ML estimates for possibly hypothetical materials (not calculations)

When ordered Mg$_{0.25}$Zn$_{0.75}$S (Pmn2$_1$, orthorhombic) is calculated with ML-r2SCAN, the vibrational contribution to the free energy at 50 K is 41 meV per atom.